crystal & symmetry & functional & resistivity at 300 K [μΩ cm] \\
\hline
Hf4CuCd & P4/mmm & ML-DFT (r2SCAN) & 33.7 \\